Learned estimates of DFT results for real and hypothetical materials (not first-principles results)

We ran ML-r²SCAN+rVV10 on CH3ScH3SbO2·H2O (P21) (remark: without LO-TO splitting) and found that its ω_max(Γ) is 3692 cm^-1.

We ran ML-DFT-r2SCAN on Sc4 Te5 (I4/m) (remark: without LO-TO splitting) and found that its ω_max(Γ) is 228 cm^-1.

When Ba2 Cl2 Mg1 O2 (I41) is calculated with ML-r²SCANh (remark: without LO-TO splitting), the ω_max(Γ) is 515 cm^-1.

We ran ML-HSE06+D3 on Ba3 Pb1 Te2 Zn2 (P21) (remark: without LO-TO splitting) and found that its ω_max(Γ) is 173 cm^-1.

When CsCoGaRuO6 (C2221) is calculated with ML-DFT-r2SCAN (remark: without LO-TO splitting), the ω_max(Γ) is 771 cm^-1.

When SrSi (Cmcm) is calculated with ML-DFT-r2SCAN (remark: without LO-TO splitting), the ω_max(Γ) is 349 cm^-1.

We ran ML-r²SCAN+rVV10 on Ce3 Ga2 P2 Sb4 (P-421c) (remark: without LO-TO splitting) and found that its ω_max(Γ) is 292 cm^-1.

When Sm2 Sr1 Te4 (Cccm) is calculated with ML-r²SCAN+rVV10 (remark: without LO-TO splitting), the ω_max(Γ) is 165 cm^-1.

We ran ML-DFT-r2SCAN on cadmium(II) selenide (Pa-3) (remark: without LO-TO splitting) and found that its ω_max(Γ) is 175 cm^-1.

We ran ML-DFT-r2SCAN on tungsten dinitride (P63/mmc) (remark: without LO-TO splitting) and found that its ω_max(Γ) is 1045 cm^-1.

We ran ML-DFT-r2SCAN on Li1 P1 Rb2 S4 (Fddd) (remark: without LO-TO splitting) and found that its ω_max(Γ) is 579 cm^-1.

We ran ML-r²SCANh on Na2 O11 Pb2 Rb2 Zn6 (P1) (remark: without LO-TO splitting) and found that its ω_max(Γ) is 646 cm^-1.